Neural-network predictions for possibly hypothetical materials (not first-principles results)

NaLuTi$_2$O$_6$ in #26, neutral missing Ti atom (v$_\text{Ti}$), Ti-rich regime / ML-r²SCAN / defect formation enthalpy ΔH$_f$ 14.16 eV
Ti$_2$O(PO$_4$)$_2$·H$_2$O in #4 / ML-r²SCAN / K$_0$ 73 GPa
non-crystalline Si$_{24.3}$Ti$_{5.6}$Ta$_3$O$_{67.2}$ / an ML model of a learned potential / specific mass 2.78 g/cm³
non-crystalline Ti$_{35.1}$Lu$_{1.1}$Si$_{1.1}$O$_{39.4}$N$_{23.2}$ / ML-r2SCAN+rVV10 (remark: a learned potential made the glass) / Young modulus 157 GPa